Predictions of a model fitted to DFT for real and hypothetical materials.

| Crystal | Space group | Functional | Result |
|---|---|---|---|
| cubic Ni<sub>17</sub>Al<sub>12</sub>Ga<sub>20</sub> | I-43m | ML-r²SCAN | volume 13.7 Å³/atom |
| film of DyCl<sub>3</sub>(010) on La<sub>2</sub>Si<sub>2</sub>O<sub>7</sub>(001) | - | ML-r2SCAN+rVV10 | interface dipole 0.02 eV |
| BaGeF6 | C2/m | ML-r²SCAN | volume 13.7 Å³/atom |
| Ba3Cr7Si3Ni3N4 | R3m | ML-r²SCAN | reflectance (550 nm) 44.5 % |
| monoclinic Li<sub>8</sub>H<sub>7</sub>NO<sub>6</sub> | P2<sub>1</sub>/m | ML-r2SCAN+rVV10 | Debye temperature 618 K |
| tetragonal Mg<sub>4</sub>Rh<sub>2</sub>GaGe | P-4m2 | ML-r²SCAN | Young's modulus 119 GPa |
| tetragonal La<sub>8</sub>Ni<sub>12</sub>AgAs<sub>16</sub>Pd<sub>3</sub> | P-4m2 | ML-r²SCAN | interband ε2 (1 eV) 25.3 |
| orthorhombic Cd<sub>2</sub>MgF<sub>6</sub> | Cmce | ML-r²SCAN | widest phonon gap 6 cm-1 |
| hexagonal Hf<sub>3</sub>IrPd<sub>2</sub>Ga<sub>3</sub> | P-62m | ML-r²SCAN | interband ε2 (0.5 eV) 20.9 |
| triclinic Mg<sub>11</sub>H<sub>17</sub>ClO<sub>2</sub> | P-1 | ML-r2SCAN+rVV10 shifted to the HSE06 gap | birefringence at 589 nm 0.0149 |
| tetragonal Ta<sub>9</sub>Sn<sub>6</sub>Bi<sub>19</sub> | I4/mmm | ML-r2SCAN+rVV10 | resistivity times mean free path 28.2 ×10⁻¹⁶ Ω m² |
| monoclinic Pt<sub>11</sub>AlGe<sub>24</sub> | P2/m | ML-PBEsol | net magnetic moment 0.000 μB/atom |
| orthorhombic La<sub>2</sub>YAlTe<sub>6</sub> | Cmc2<sub>1</sub> | ML-r2SCAN+rVV10 and r2SCAN | largest longitudinal g 29 mV m/N |
| Cu4AgZn8 | I4/mmm | ML-r²SCAN | Young's modulus 140 GPa |
| tetragonal NbCrPt<sub>6</sub> | P4/mmm | ML-r²SCAN | interband ε2 (3 eV) 25.8 |
| tetragonal CoRhPt | I4mm | ML-r²SCAN | interband ε2 (1.5 eV) 39.0 |